ML estimates (not calculations)

| Formula | Method | Barrier height ΦBn [eV] |
|---|---|---|
| TiAl (101) on top of Ga2O3 (0001) (corundum structure) | ML-r2SCAN+rVV10 with HSE06 band edges | 0.61 |
| Ag (111) on top of Si-terminated La2SiO5 (010) (X1 oxyorthosilicate type) | ML-r2SCAN+rVV10 with HSE06 band edges | 2.43 |
| NiAl (110) on top of LaInO3 (001) (orthorhombic perovskite type) | ML-r2SCAN+rVV10 with HSE06 band edges | 1.27 |
| Au (111) on top of ZnWO4 (010) (wolframite type) | ML-r2SCAN+rVV10 with HSE06 band edges | 1.33 |
| CoAl (110) on top of SrO (110) (rock salt type) | ML-r2SCAN+rVV10 with HSE06 band edges | 1.53 |
| Pb (111) on top of In2O3 (11−20) (corundum structure) | ML-r2SCAN+rVV10 with HSE06 band edges | -0.61 |
| Cr (110) on top of CuAlO2 (01−12) (delafossite type) | ML-r2SCAN+rVV10 with HSE06 band edges | 1.71 |
| Sn (100) on top of ThO2 (111) (fluorite type) | ML-r2SCAN+rVV10 with HSE06 band edges | 2.48 |